Approximate values: calculated results with some random noise added.

Density functional theory with approximate r²SCAN puts the solute segregation energy ΔE_seg referenced to a bulk-like site in Si for an interfacial Al_Ge or Al_Si defect in the Si0.75Ge0.25/Si(110) heterostructure (impurity sheet density 0.6×10¹⁴ cm⁻²) (remark: the alloy is an ordered stand-in) at -0.2 eV.
If approximate r²SCAN is used for Sc substituting for Ga or In at the In0.25Ga0.75N/GaN(0001) interface (impurity sheet density 2.85×10¹⁴ cm⁻²) (remark: a nearly equal site gives another shift), the resulting segregation energy from bulk In0.25Ga0.75N is about -0.07 eV.
In this work, the solute segregation energy ΔE_seg referenced to a bulk-like site in Si for Li (interstitial) at the boundary between the Si0.5Ge0.5 layer and the underlying Si(001) (impurity sheet density 0.84×10¹⁴ cm⁻²) (remark: the alloy is an ordered stand-in) at the approximate r²SCAN level is about 0.00 eV.
According to approximate r²SCAN, the segregation energy from bulk Si0.5Ge0.5 for an interfacial Ga_Ge or Ga_Si defect in the Si0.5Ge0.5/Si(110) heterostructure (impurity sheet density 1.19×10¹⁴ cm⁻²) (remark: the alloy is an ordered stand-in) equals 0.01 eV.
The short answer is that the approximate r²SCAN segregation energy from bulk Si0.5Ge0.5 for an interfacial Pb_Ge or Pb_Si defect in the Si0.5Ge0.5/Si(110) heterostructure (impurity sheet density 1.19×10¹⁴ cm⁻²) (remark: the alloy is an ordered stand-in) is 0.05 eV.
What does approximate r²SCAN give for the segregation energy from bulk In0.5Al0.5As of the In0.5Al0.5As/In0.5Ga0.5As(001) heterojunction with an interfacial Sb_As defect (impurity sheet density 0.72×10¹⁴ cm⁻²)? about -0.17 eV.
Method: approximate r²SCAN; property: solute segregation energy ΔE_seg referenced to a bulk-like site in Ge; structure: Cl (interstitial) at the boundary between the GaAs layer and the underlying Ge(001) (impurity sheet density 1.55×10¹⁴ cm⁻²) (remark: another sort of site lies lower); value: about -0.18 eV.
For In_Ge or In_Si at the Si0.5Ge0.5/Ge(001) heterointerface (impurity sheet density 1.55×10¹⁴ cm⁻²) (remark: the alloy is an ordered stand-in), we find the approximate HSE solute segregation energy ΔE_seg referenced to a bulk-like site in Ge to be about -0.01 eV.
The approximate HSE data give the segregation energy from bulk Si0.75Ge0.25 for substitutional Sb on Ge or Si sites at the Si/Si0.75Ge0.25(001) heterointerface (impurity sheet density 1.66×10¹⁴ cm⁻²) (remark: the alloy is an ordered stand-in) as about 0.00 eV.
Within the approximate r²SCAN approximation, the solute segregation energy ΔE_seg referenced to a bulk-like site in Si for an interfacial Mg_Ge or Mg_Si defect in the Si0.5Ge0.5/Si(111) heterostructure (impurity sheet density 1.95×10¹⁴ cm⁻²) (remark: the alloy is an ordered stand-in) takes the value -0.52 eV.
Approximate r²SCAN segregation energy from bulk Al0.25Ga0.75N for Cu_i at the Al0.25Ga0.75N/GaN(0001) heterointerface (impurity sheet density 0.95×10¹⁴ cm⁻²): about 0.0 eV.
This section concerns Te in place of As at the interface of In0.25Ga0.75As on GaAs(001) (0.78×10¹⁴ per cm²), whose segregation energy from bulk In0.25Ga0.75As in approximate r²SCAN is about 0.08 eV.
Modelling P in place of As at the interface of Al0.25Ga0.75As on GaAs(001) (1.56×10¹⁴ per cm²) with approximate r²SCAN, one finds that the segregation energy from bulk Al0.25Ga0.75As is -0.02 eV.
System: an interfacial N_Ge or N_Si defect in the Si0.75Ge0.25/Si(001) heterostructure (impurity sheet density 0.84×10¹⁴ cm⁻²) (remark: another sort of site lies lower; the alloy is an ordered stand-in; a nearly equal site gives another shift); functional: approximate r²SCAN; segregation energy from bulk Si0.75Ge0.25: 0.1 eV.
What does approximate HSE give for the segregation energy from bulk GaAs of the AlAs/GaAs(001) heterojunction with an interfacial N_As defect (impurity sheet density 1.56×10¹⁴ cm⁻²)? -1.24 eV.
What does approximate HSE give for the solute segregation energy ΔE_seg referenced to a bulk-like site in Ge of C in place of Ge or Si at the interface of Ge on Si0.25Ge0.75(001) (1.59×10¹⁴ per cm²) (remark: the alloy is an ordered stand-in)? about -0.03 eV.
Within the approximate HSE approximation, the segregation energy from bulk Si0.5Ge0.5 for an interfacial B_Ge or B_Si defect in the Si0.5Ge0.5/Si(110) heterostructure (impurity sheet density 1.19×10¹⁴ cm⁻²) (remark: the alloy is an ordered stand-in) takes the value about 0.1 eV.
Applied to Sb substituting for As or P at the In0.5Ga0.5P/GaAs(001) interface (impurity sheet density 1.56×10¹⁴ cm⁻²), approximate HSE gives the segregation energy from bulk GaAs as 0.1 eV.
